# Predictions of a model fitted to DFT for real and hypothetical materials (not simulated directly)

Within ML-r2SCAN, a largely disordered Al3Ir/ZrO2 stack (remark: a learned potential made the glass; this method failed a lab check) is found to have an effective work function of the metal on the dielectric of 3.61 eV.
Li3FeCuH6 in R-3m was studied in ML-r2SCAN, where its m_e* equals 0.87 m0.
Within ML-r2SCAN, amorphous Fe65B20Ta15 (remark: a learned potential made the glass) is found to have a mass per unit volume of 9.57 g/cc.
Within ML-r2SCAN, YHfPt4Si2 in P4/m is found to have an estimated bandgap energy of 0.00 eV.
Pd2BiAs in I-42d was studied in ML-r2SCAN+rVV10, where its shear modulus equals 17.6 GPa.
Ni5Bi3IrRh7 in Pba2 was studied in ML-r2SCAN, where its formation enthalpy equals 0.02 eV per atom.
The (001) facet of silver orthomolybdate in Immm (from the bulk band edges) was studied in ML-r2SCAN, where its ionization potential equals 6.25 eV.
Si vacancy (V(Si)) diffusion in Ba2Si4Ni8RuRh4 in P1 (path: the easiest) was studied in ML-r2SCAN on a learned potential's paths, where its diffusion energy barrier equals 1.97 eV.